A fitted model's guesses for real and hypothetical materials (not first-principles results).

Calculations on triclinic NbBiO4 with ML-r2SCAN meta-GGA yield a me* of 1.74 m_0.

With ML-r2SCAN+rVV10, we obtain for CaBr11 in P-1 a me* of 4.8 m_0.